Rough figures, taken from calculations and perturbed at random

compound, space group, system, theory, remark, result
corundum (alumina), -, germanium–zirconium defect pair (GeAl–ZrAl), approximate HSE06 hybrid DFT, some electrons of Ge_Al–Zr_Al(-3) may be the host's own, binding energy (positive if they attract) (Ge_Al(-2) + Zr_Al(-1) → Ge_Al–Zr_Al(-3)) 1.26 eV
β-gallium oxide, -, lithium–titanium defect pair (LiGa–TiGa), approximate HSE06 hybrid DFT, -, binding energy (positive if they attract) (Li_Ga(-2) + Ti_Ga(+1) → Li_Ga–Ti_Ga(-1)) 1.35 eV
o-hafnium oxide, Pca21, fluorine–strontium defect pair (FO–SrHf), approximate HSE06 hybrid DFT, the host may rearrange around F_O–Sr_Hf(+1), binding energy (positive if they attract) (F_O(+1) + Sr_Hf(0) → F_O–Sr_Hf(+1)) 0.7 eV
2H-aluminum nitride, -, carbon–vacancy defect pair (CN–VN), approximate HSE06 hybrid DFT, -, transition level above valence band (+2/+1) 1.68 eV
zirconium silicate (ZrSiO4), I41/amd, aluminum–hydrogen defect pair (Al_Si–H_i), approximate HSE06 hybrid DFT, -, binding energy (positive if they attract) (Fermi level at the host's own trapped electron's level) 0.1 eV
bixbyite indium oxide, -, "migration of the hydrogen interstitial, +1 charge state", approximate HSE06 hybrid DFT, -, migration barrier (in all three dimensions) 0.98 eV
4H-silicon carbide, P63mc, beryllium–fluorine defect pair (Be_Si–F_i), approximate HSE06 hybrid DFT, Be_Si–F_i can rearrange into a lower defect, binding energy (positive if they attract) (Be_Si(-2) + F_i(+1) → Be_Si–F_i(-1)) 2.65 eV
zinc-blende gallium arsenide, -, carbon–vacancy defect pair (CAs–VGa), approximate HSE06 hybrid DFT, C_As–v_Ga can rearrange into a lower defect; v_Ga can rearrange into a lower defect, binding energy (positive if they attract) (C_As(-1) + v_Ga(0) → C_As–v_Ga(-1)) 0.17 eV
diamond cubic silicon, -, aluminum–fluorine defect pair (Al_Si–F_i), approximate HSE06 hybrid DFT, -, binding energy (positive if they attract) (Al_Si(-1) + F_i(+1) → Al_Si–F_i(0)) 1.41 eV
h-BN, P63/mmc, N on B's site next to a vacancy of B, approximate HSE06 hybrid DFT, N_B–v_B(+2) may not be converged; N_B(+2) may not be converged; v_B can rearrange into a lower defect, binding energy (positive if they attract) (N_B(+2) + v_B(0) → N_B–v_B(+2)) 3.42 eV
C, Fd-3m, B on C's site next to S on C's site, approximate HSE06 hybrid DFT, -, binding energy (positive if they attract) (B_C(-1) + S_C(+2) → B_C–S_C(+1)) 3.16 eV
HZO (HfZrO4), Pc, "fluorine–yttrium defect pair (FO–YHf), an ordered alloy", approximate HSE06 hybrid DFT, -, transition level below conduction band (0/-2) 0.76 eV